Estimates, from a fitted model

Columns: ML-estimated heat of formation [eV/atom]; ML-estimated volume per atom [Å^3]
La2O8Si2Sr is -3.6 13.73
Ba7Si13 is -0.49 27.5
Mo0.26Pt1.74 is -0.12 15.00
SrO0.41S0.59 (Fm-3m) is -2.7 22.8
Ni3N2 is 0.03 9.22
Ba4Sb3 is -1.2 40.4
MgGe is -0.21 20.3
ordered Rb0.5K0.5S is -1.1 33.4
Ti4Hg is -0.07 17.81
ZrS2.88O0.12 is -1.6 20.5
CeCuO3 is -2.5 12.28
Er2TaH5 is -0.60 10.72
Cu0.92Co1.9665Zn0.1035S4 is -0.51 15.25
Sn3Sb2Se6 is -0.37 27.3
Pt0.8245Fe0.1455S2 is -0.40 18.23
TmI2F is -2.5 30.1
CaP3 is -0.70 20.1
INdO is -3.0 25.3
In2SiO5 is -2.4 12.34
SrP3 is -0.73 22.2
Mn3O2 is -1.5 11.73
AlPd5 is -0.44 14.54
Cs3Sn3Te11 is -0.51 40.5
ScMnPb is -0.37 20.9
Ce2Si3 is -0.75 21.7
K2EuMgAl2H12 is -0.35 12.51
K2Ta2Al2MoO12 is -2.8 14.51
Sm2MnI3 is -1.3 33.8
Sr3Cr2MoO9 is -2.7 11.88
MoGe2S6 is -0.53 22.1
HfAl0.7In2.3 is -0.28 21.0
RbCdI3 is -1.1 39.9